# Approximate values from a learned model for possibly hypothetical materials

- silver iron molybdenum bromide (AgFe2Mo3Br12) (space group P-1), (010) slab: ML-r2SCAN+U predicted band gap energy at the crystal face 1.5 eV
- ordered InAs0.5P0.5 (space group I-42d), (110) slab: ML-r2SCAN+rVV10 predicted band gap energy at the crystal face 0.6 eV
- strontium gallium tin nitride (SrGa2SnN4) (space group I-42m), (101) slab: ML-r²SCAN predicted band gap energy at the crystal face 1.1 eV
- thallium lanthanum molybdenum oxide (TlLaMo2O8) (space group P-3m1), (10-12) slab: ML-r²SCAN predicted band gap energy at the crystal face 4.0 eV
- yttrium indium nitride (Y4InN5) (space group I4/m), (121) slab: ML-r²SCAN predicted band gap energy at the crystal face 1.0 eV
- uranium iron cobalt oxide (U8Fe21Co3O48) (space group P4/m), (130) slab: ML-r2SCAN+U predicted band gap energy at the crystal face 0.6 eV
- Sn2PuO6 (space group P42/mnm), (101) surface: ML-r2SCAN+U predicted band gap energy at the crystal face 1.1 eV
- AsAgYTe3 (space group Cmcm), (130) slab: ML-r2SCAN+rVV10 predicted band gap energy at the crystal face 0.3 eV
- Ag2GeSeO2 (space group Cmc2_1), (110) slab: ML-r²SCAN predicted band gap energy at the crystal face 0.7 eV
- strontium niobium nitride (Sr2NbN3) (space group C2/c), (11-1) slab: ML-r²SCAN predicted band gap energy at the crystal face 1.5 eV
- YSF (space group C2/m), (101) slab: ML-r2SCAN+rVV10 predicted band gap energy at the crystal face 2.9 eV
- BaLa2FeS5 (space group I4/mcm), (102) surface: ML-r²SCAN predicted band gap energy at the crystal face 0.2 eV
- magnesium titanium fluoride (MgTiF6) (space group Fm-3m), (100) slab: ML-r²SCAN predicted band gap energy at the crystal face 5.0 eV
- rubidium mercury fluoride (RbHgF3) (space group Pm-3m), (110) slab: ML-r²SCAN predicted band gap energy at the crystal face 1.2 eV
- LiPd(SO4)2 (space group C2/m), (101) surface: ML-r²SCAN predicted band gap energy at the crystal face 0.7 eV
- lanthanum silver vanadium oxide (LaAg2VO5) (space group I4/mcm), (110) slab: ML-r²SCAN predicted band gap energy at the crystal face 1.4 eV
- ScV4O9 (space group P4/n), (001) surface: ML-r2SCAN+U predicted band gap energy at the crystal face 1.4 eV
- ordered Ga0.5Al0.5I2 (space group C2/c), (001) slab: ML-r2SCAN+rVV10 predicted band gap energy at the crystal face 3.0 eV
- Cs2NaC6N9 (space group P63/m), (10-11) surface: ML-r²SCAN predicted band gap energy at the crystal face 4.7 eV
- strontium tin oxide (Sr2SnO4) (space group P-62m), (11-21) slab: ML-r²SCAN predicted band gap energy at the crystal face 2.4 eV
- manganese cobalt tin oxide (Mn9Co4Sn8O30) (space group P2_1/m), (10-1) slab: ML-r2SCAN+U predicted band gap energy at the crystal face 0.8 eV
- Sc6TeO12 (space group R-3), (10-11) slab: ML-r²SCAN predicted band gap energy at the crystal face 2.9 eV
- CuSO4 (space group P2_1/m), (120) slab: ML-r²SCAN predicted band gap energy at the crystal face 1.0 eV
- lutetium telluride (Lu2Te3) (space group P2_1/m), (10-1) slab: ML-r2SCAN+rVV10 predicted band gap energy at the crystal face 0.8 eV